Estimates for ideal, clean interfaces

crystal & method & remark & ideal work of separation [J m-2] \\
\hline
Pm-3n V3Si(110) on top of P212121 KAs(001) & surrogate r2SCAN+rVV10 & this method failed a lab check: work of separation & 2.06 \\